Estimates from a network trained on simulations for known or invented materials.

When RbPuHCl6 in P1 is calculated with ML-r2SCAN+rVV10, the electron effective mass is 30 mₑ.
When Rb2ZnH2F2 in I4/mmm is calculated with ML-HSE06, the predicted bandgap is 4.3 eV.
When Sr3Mg2Li2As4 in Aea2 is calculated with ML-r2SCAN, the electron effective mass is 0.5 mₑ.
We ran ML-r2SCAN+D3 on amorphous arsenic-antimony-selenium-sulfur (12 at.% As, 21 at.% Sb, 37 at.% Se and 30 at.% S) (remark: a learned potential made the glass) and found that its predicted E_g (without band tails) is 1.4 eV.
We ran ML-r2SCAN+rVV10 with HSE06 band edges on Fm-3m MgO(100) on Fm-3m RbH(100) and found that its E_v(film) - E_v(substrate) is -0.8 eV.
When amorphous Sc/La-doped SiO2 (14 cation % Sc and 3 cation % La) is calculated with an ML model of a learned potential, the ρ_mass is 2.4 g/cc.
We ran ML-r2SCAN+rVV10 with HSE06 band edges on monolayer InSe on NiSi2(111) (remark: this method failed a lab check) and found that its electron Schottky barrier is 0.5 eV.
When amorphous Al28.7Mg13.7P3.2O33.7N20.7 is calculated with ML-r2SCAN (remark: a learned potential made the glass), the static relative permittivity ε_r is 9.
We ran ML-r2SCAN+rVV10 with HSE06 band edges on a fcc Pt(100)/wurtz-stannite Cu2CdSiSe4(010) Schottky contact (remark: this method failed a lab check) and found that its electron Schottky barrier is 0.7 eV.
We ran an ML model of a dielectric-dependent hybrid + spin-orbit coupling on the Sr0.5Pb0.5Sn0.5Ti0.5O3/LaLuO3 heterojunction grown on NdScO3(001) (remark: this method failed a lab check) and found that its E_v(first layer) - E_v(second layer) is 0.2 eV.
When the Sc_Y + Y_Sc antisite pair in YSc14Zr in P4/mmm (charge: 0) is calculated with ML-r2SCAN, the formation energy of a close antisite pair is -0.1 eV.
When Pt2SiS2 in Pbcn is calculated with ML-HSE06, the predicted bandgap is 0.8 eV.